Estimates from a network trained on simulations for real and hypothetical materials (not simulated directly).

## Na$_3$IrH$_6$ in Pnma, #62
ML-DFT-r2SCAN results
effective mass of holes: 25 m₀

## silicon(110) with a ZrNi overlayer, with segregated Te
ML-DFT-r2SCAN results
interfacial energy: 0.0 J m-2

## RbNa$_2$Ho(PO$_4$)$_2$ in P$\bar{3}$m1, #164, O$_{i}$
ML-r2SCAN with HSE06 band edges results
remark: further charges may be stable; 4f levels left out
acceptor level (−/0) above E$_v$: 3.3 eV

## RbKPbF$_6$ in P$\bar{3}$1c, #163
ML-DFT-r2SCAN results
compression modulus: 22 GPa

## Sr2Ca2PdPtO8 in R-3m, at 300 K
ML-DFT-r2SCAN results
lattice contribution to thermal conductivity in the isotopically pure limit: 5 W/(m K)

## amorphous SiO$_2$/HfO$_2$ gate stack with 75% Ag–25% Po oxide dipole layer
ML-DFT-r2SCAN results
remark: a learned potential made the glass; this method failed a lab check; the HfO2 is largely crystalline
threshold-voltage change (ΔV$_{TH}$): -0.92 V

## single-layer gallium telluride contacted by Ta$_2$Se
ML-r2SCAN+rVV10 results
ideal work of separation (unrelaxed): 0.3 J m-2

## AlAs0.75Sb0.25/MgSe on Hg0.25Cd0.75S(001)
ML-HSE06 with spin–orbit coupling results
remark: this method failed a lab check
valence band offset ΔE$_v$ (positive if lower in MgSe): 1.9 eV